Surrogate-model predictions

LaRh$_{2}$(110) [Fd$\bar{3}$m] on KF(100) [Fm$\bar{3}$m] | surrogate r2SCAN+rVV10 (remark: this method failed a lab check: work of separation) | interfacial work of separation: 0.57 J/m^2
Co(0001) on WSi2(101) (molybdenum disilicide structure) | surrogate r2SCAN+rVV10 (remark: this method has passed no lab check, and failed one on pairs that react) | interfacial work of separation: 4.21 J/m^2
Ni(001) on AlN(11−20) (wurtzite structure) | surrogate r2SCAN+rVV10 (remark: this method failed its lab check) | interfacial work of separation: 2.48 J/m^2
I4/mmm NbPd3(112) on P63/mmc Nb2GaC(0001) | surrogate r2SCAN+rVV10 | interfacial work of separation: 4.67 J/m^2
FeB(110) [Pnma] on Th$_{2}$N$_{2}$Te(103) [I4/mmm] | surrogate r2SCAN+rVV10 (remark: this method failed a lab check: work of separation) | interfacial work of separation: 1.77 J/m^2
Li(100) [Im$\bar{3}$m] on Fe$_{3}$Al$_{2}$Si$_{4}$(010) [Cmcm] | surrogate r2SCAN+rVV10 | interfacial work of separation: 2.17 J/m^2
Sr$_{4}$P$_{2}$O(001) [I4/mmm] on GaF$_{3}$(10$\bar{1}$4) [R$\bar{3}$c] | surrogate r2SCAN+rVV10 | interfacial work of separation: 1.44 J/m^2
Hf$_{2}$Si(211) [I4/mcm] on Ni$_{3}$Sn$_{4}$(100) [C2/m] | surrogate r2SCAN+rVV10 | interfacial work of separation: 3.36 J/m^2